Estimates, from a fitted model

The ML-estimated band gap energy of CsNdCdSe3 is close to 2.7 electronvolts.